Surrogate-model predictions

Task: estimate the surrogate HSE result for a Na_Al-Sr_Al pair in theta-Al2O3.
Answer: binding energy (positive if they attract) (Na_Al(+1) + Sr_Al(+1) → Na_Al–Sr_Al(+2)) 1.17 eV

Task: estimate the ML-estimated HSE result for In on Hf's site next to Te on O's site in monoclinic HfO2 (space group P21/c).
Answer: binding energy (positive if they attract) (In_Hf(+1) + Te_O(+6) → In_Hf–Te_O(+7)) 2.04 eV

Task: estimate the estimated HSE result for an Al_Si-In_Si pair in 4H-SiC.
Answer: binding energy (positive if they attract) (Al_Si(-1) + In_Si(0) → Al_Si–In_Si(-1)) 0.14 eV

Task: estimate the ML-HSE result for an As_B-O_N pair in h-BN (space group No. 194).
Answer: binding energy (positive if they attract) (As_B(+2) + O_N(+1) → As_B–O_N(+3)) -2.67 eV

Task: estimate the surrogate HSE result for a V_O-Li_i pair in beta-Ga2O3 (space group No. 12).
Answer: binding energy (positive if they attract) (Fermi level at mid-gap) -0.56 eV

Task: estimate the estimated HSE result for a Mo_Ga-S_N pair in GaN.
Answer: binding energy (positive if they attract) (Fermi level at mid-gap) -0.34 eV

Task: estimate the surrogate HSE result for a Re_Al-V_N pair in AlN.
Answer: binding energy (positive if they attract) (between neutral defects) 2.41 eV

Task: estimate the ML-predicted HSE result for vanadium at an interstitial site neighboring vanadium at an interstitial site in Si.
Answer: binding energy (positive if they attract) (between neutral defects) 1.5 eV

Q: What does estimated HSE give for a W_La-Cr_i pair in A-type La2O3?
A: The binding energy (positive if they attract) (Fermi level at the conduction band's bottom) is 1.16 eV.

Task: estimate the ML-estimated HSE result for an Ag_Zn-Lu_Zn pair in ZnO.
Answer: binding energy (positive if they attract) (Ag_Zn(-1) + Lu_Zn(+1) → Ag_Zn–Lu_Zn(0)) 0.55 eV